Sr2V3O8 (space group Pca2_1, no. 29) was studied in ML-HSE, where its estimated band gap equals 2.61 eV.
Sr3B2TiO8 (space group P-3m1, no. 164) was studied in ML-HSE, where its estimated band gap equals 3.67 eV.